Machine-learning estimates for possibly hypothetical materials

formula  method  remark  electron barrier [eV]
a-Si0.6P0.4O1.6N0.4/GaN heterojunction  ML-r2SCAN with hybrid band edges  a learned potential made the glass; this method failed a lab check  3.97
a-Ti0.6Sr0.4O1.6/4H-SiC heterojunction  ML-r2SCAN with hybrid band edges  a learned potential made the glass; this method failed a lab check  -0.09
a-Hf0.6B0.4O1.8/Si heterojunction  ML-r2SCAN with hybrid band edges  a learned potential made the glass; this method failed a lab check  1.82
a-Sm2Ba2O5/4H-SiC heterojunction  ML-r2SCAN with hybrid band edges  a learned potential made the glass; this method failed a lab check; 4f levels left out  -0.40
a-Si0.7Zn0.3O1.7/GaN heterojunction  ML-r2SCAN with hybrid band edges  a learned potential made the glass; this method failed a lab check  2.64
amorphous Y0.8La0.2O1.5 on monolayer WS2  ML-r2SCAN with hybrid band edges  a learned potential made the glass; this method failed a lab check  3.22
a-Ti0.9B0.1O1.95/InGaAs2 heterojunction  ML-r2SCAN with hybrid band edges  a learned potential made the glass; this method failed a lab check  1.47
a-Ca0.5Ta0.5O1.07N0.46/4H-SiC heterojunction  ML-r2SCAN with hybrid band edges  a learned potential made the glass; this method failed a lab check  -0.08
a-Ge0.9Ta0.1O2.05/GaN heterojunction  ML-r2SCAN with hybrid band edges  a learned potential made the glass; this method failed a lab check  1.10
a-Nb0.7Si0.3O2.35/InAlAs2 heterojunction  ML-r2SCAN with hybrid band edges  a learned potential made the glass; this method failed a lab check  0.49
a-Tb0.5Mg0.5O0.91N0.23/Si3Ge heterojunction  ML-r2SCAN with hybrid band edges  a learned potential made the glass; this method failed a lab check; 4f levels left out  1.38
a-Ti0.6Sc0.4O1.8/single-layer WSe2 heterojunction  ML-r2SCAN with hybrid band edges  a learned potential made the glass; this method failed a lab check  0.28
amorphous ThSe2 on 3C-SiC  ML-r2SCAN with hybrid band edges  a learned potential made the glass; this method failed a lab check  1.63
amorphous Hf0.6Zr0.4O2 on Si  ML-r2SCAN with hybrid band edges  a learned potential made the glass; this method failed a lab check  1.31
amorphous GeZrO4 on GaN  ML-r2SCAN with hybrid band edges  a learned potential made the glass; this method failed a lab check  1.56
a-Y0.6Zr0.4O1.46N0.16/single-layer WS2 heterojunction  ML-r2SCAN with hybrid band edges  a learned potential made the glass; this method failed a lab check  2.67
a-Er0.6B0.4O1.29N0.14/4H-SiC heterojunction  ML-r2SCAN with hybrid band edges  a learned potential made the glass; this method failed a lab check; 4f levels left out  0.99
amorphous B2O3 on monolayer WSe2  ML-r2SCAN with hybrid band edges  a learned potential made the glass; this method failed a lab check  2.89
a-Sn0.7Nd0.3O1.85/GaN heterojunction  ML-r2SCAN with hybrid band edges  a learned potential made the glass; this method failed a lab check; 4f levels left out  -0.57
a-Hf0.7Zn0.3O1.7/GaN heterojunction  ML-r2SCAN with hybrid band edges  a learned potential made the glass; this method failed a lab check  1.50
a-Ca0.6Zr0.4O1.4/InGaAs2 heterojunction  ML-r2SCAN with hybrid band edges  a learned potential made the glass; this method failed a lab check  2.68
a-Tm0.7Zr0.3O1.2N0.3/4H-SiC heterojunction  ML-r2SCAN with hybrid band edges  a learned potential made the glass; this method failed a lab check; 4f levels left out  0.01
a-Hf0.6Ga0.4O1.1N0.47/Si heterojunction  ML-r2SCAN with hybrid band edges  a learned potential made the glass; this method failed a lab check  0.80
a-B2O3/Ge heterojunction  ML-r2SCAN with hybrid band edges  a learned potential made the glass; this method failed a lab check  4.88
a-Al2Sn2O7/single-layer WS2 heterojunction  ML-r2SCAN with hybrid band edges  a learned potential made the glass; this method failed a lab check  -0.73
a-Nb0.8Hf0.2N1.6/SiGe heterojunction  ML-r2SCAN with hybrid band edges  a learned potential made the glass; this method failed a lab check  0.17
a-Ta0.6Ca0.4O1.31Hf0.33/GaN heterojunction  ML-r2SCAN with hybrid band edges  a learned potential made the glass; this method failed a lab check  1.35
a-B0.6Al0.4O0.91N0.39/4H-SiC heterojunction  ML-r2SCAN with hybrid band edges  a learned potential made the glass; this method failed a lab check  2.09
a-Ta0.7Mg0.3O2.05/Ge heterojunction  ML-r2SCAN with hybrid band edges  a learned potential made the glass; this method failed a lab check  2.07
amorphous Y0.7Sc0.3O1.5 on GaN  ML-r2SCAN with hybrid band edges  a learned potential made the glass; this method failed a lab check  1.47
a-Sn0.8Si0.2O2/4H-SiC heterojunction  ML-r2SCAN with hybrid band edges  a learned potential made the glass; this method failed a lab check  -1.57
a-Ta0.6Er0.4O2.1/Si heterojunction  ML-r2SCAN with hybrid band edges  a learned potential made the glass; this method failed a lab check; 4f levels left out  1.00